# Machine-learning estimates for real and hypothetical materials

Formula; Space group; Theory; Remark; Result
Ba₃AcSn₂SbO₁₁; P4/n; ML-r²SCAN; -; static permittivity 20.3
interface between NbNi₃ and 3C-SiC(001); -; ML-r2SCAN with HSE06 band edges; this method failed a lab check; electron barrier 0.70 eV